formula, symmetry, functional, remark, result
AcRhPCa, No. 129, ML-r2SCAN meta-GGA, -, bulk elastic modulus 49 GPa
H-terminated diamond(110) covered by V3Pt, -, ML-r2SCAN meta-GGA, -, interface energy per unit area 1.7 J/m²
P-3m1 SrMg2Bi2(0001) on Fm-3m HoN(100), -, ML-r2SCAN+rVV10, this method failed a lab check, separation work 0.9 J/m²
ML MoSe2 on a Pt(111) electrode, -, ML-r2SCAN+rVV10 with HSE06 band edges, this method failed a lab check, ΦBn 1.0 eV